formula, symmetry, method, remark, highest optical phonon frequency at Γ [cm-1]
TcO₃F, No. 13, ML-r2SCAN+rVV10, without LO-TO splitting, 1024
Ag₂MgGeTe₂Se₂, No. 5, ML-r2SCAN+rVV10, without LO-TO splitting, 284
SnS, No. 36, ML-r2SCAN+rVV10, without LO-TO splitting, 267
NiInAs4, Pc, ML-DFT-HSE06, without LO-TO splitting, 281
K₅MnZrNbO₅Cl₆, No. 75, ML-PBEsol+U, without LO-TO splitting, 811
Zr₃CdB₄, No. 187, ML-DFT-r2SCAN, without LO-TO splitting, 744
Nb₂Bi₂₄O₄₁, No. 16, ML-DFT-r2SCAN, without LO-TO splitting, 779
CuScTeO₆, No. 102, ML-DFT-r2SCAN, without LO-TO splitting, 755
Sr2ScNbO6, I4/m, ML-r2SCAN+U, without LO-TO splitting, 832
Y₄In₃Ni₄Ge₉, No. 7, ML-DFT-r2SCAN, without LO-TO splitting, 275
ordered Mg₀.₁₂₅Zn₀.₈₇₅Ag₂Se₂, No. 1, ML-DFT-r2SCAN, without LO-TO splitting, 264
Na₆SnO₅, No. 107, ML-DFT-r2SCAN, without LO-TO splitting, 595